ML estimates for materials that may not exist:

- amorphous ZrO2–largely disordered Ru3Sr interface: ML-r2SCAN (remark: a learned potential made the glass) unrelaxed work of separation 3.55 J/m²
- Hf2ON2 in Cmc21, No. 36, interstitial N: ML-HSE06 (remark: further charges may be stable) acceptor ionization energy (0/1-) 1.65 eV